ML-HSE06 + spin-orbit coupling gives Mg0.125Zn0.875O/Al0.3125Ga0.6875N on GaN(0001) (remark: this method failed a lab check) a hole barrier from the first layer into the second of 0.22 eV.

ML-HSE06 + spin-orbit coupling gives GaP₀.₅As₀.₅/ZnSe₀.₅S₀.₅, strained to GaAs (110) (remark: this method failed a lab check) a hole barrier from the first layer into the second of 0.97 eV.

ML-HSE06 + spin-orbit coupling gives In0.5Al0.375Ga0.125As/In0.9375Al0.0625As0.4375P0.5625 on InP(001) (remark: this method failed a lab check) a hole barrier from the first layer into the second of 0.02 eV.

ML-HSE06 + spin-orbit coupling gives Ga₀.₄₃₇₅In₀.₅₆₂₅As/Mg₀.₃₁₂₅Hg₀.₆₈₇₅Se, strained to InP (001) (remark: this method failed a lab check) a hole barrier from the first layer into the second of 0.42 eV.

ML-HSE06 + spin-orbit coupling predicts that Ga₀.₃₁₂₅In₀.₆₈₇₅As/Al₀.₃₇₅In₀.₆₂₅P, strained to AlP₀.₁₂₅Sb₀.₈₇₅ (001) (remark: this method failed a lab check) has a hole barrier from the first layer into the second of 0.37 eV.

ML-HSE06 + spin-orbit coupling gives Mg₀.₀₆₂₅Zn₀.₉₃₇₅Se/Ga₀.₀₆₂₅Al₀.₉₃₇₅As, strained to InP (001) (remark: this method failed a lab check) a hole barrier from the first layer into the second of -0.52 eV.

ML-HSE06 + spin-orbit coupling gives Zn0.625Cd0.375Se/In0.4375Al0.5Ga0.0625As on InP(001) (remark: this method failed a lab check) a hole barrier from the first layer into the second of -0.59 eV.

ML-HSE06 + spin-orbit coupling gives Al₀.₇₅In₀.₂₅As/GaP₀.₃₁₂₅As₀.₆₈₇₅, strained to GaAs (001) (remark: this method failed a lab check) a hole barrier from the first layer into the second of -0.23 eV.

ML-HSE06 + spin-orbit coupling gives Al₀.₆₈₇₅In₀.₃₁₂₅As/AlSb₀.₅P₀.₅, strained to MgSe (001) (remark: this method failed a lab check) a hole barrier from the first layer into the second of -0.23 eV.

ML-HSE06 + spin-orbit coupling gives In0.875Ga0.125As0.4375P0.5625/InAs0.125P0.875 on GaSb(001) (remark: this method failed a lab check) a hole barrier from the first layer into the second of 0.12 eV.

ML-HSE06 + spin-orbit coupling gives AlSb₀.₆₈₇₅As₀.₃₁₂₅/Al₀.₃₁₂₅Ga₀.₆₈₇₅As₀.₅₆₂₅Sb₀.₄₃₇₅, strained to InAs (001) (remark: this method failed a lab check) a hole barrier from the first layer into the second of -0.27 eV.

ML-HSE06 + spin-orbit coupling gives Si0.15625Ge0.84375/Si0.40625Pd0.59375 on Si0.75Ge0.25(001) (remark: this method failed a lab check) a hole barrier from the first layer into the second of 0.68 eV.

ML-HSE06 + spin-orbit coupling gives InAs0.875P0.125/Al0.0625Ga0.9375As0.75Sb0.25 on GaP0.3125Sb0.6875(001) (remark: this method failed a lab check) a hole barrier from the first layer into the second of -0.21 eV.

ML-HSE06 + spin-orbit coupling gives AlP₀.₁₂₅As₀.₈₇₅/Al₀.₅Ga₀.₅As₀.₃₇₅Sb₀.₆₂₅, strained to GaAs (001) (remark: this method failed a lab check) a hole barrier from the first layer into the second of -1.25 eV.

ML-HSE06 + spin-orbit coupling predicts that InP0.9375Sb0.0625/Al0.5Ga0.5Sb on InP(001) (remark: this method failed a lab check) has a hole barrier from the first layer into the second of -0.89 eV.

ML-HSE06 + spin-orbit coupling predicts that InP/In0.25Al0.75As0.1875Sb0.8125 on InAs(001) (remark: this method failed a lab check) has a hole barrier from the first layer into the second of -0.54 eV.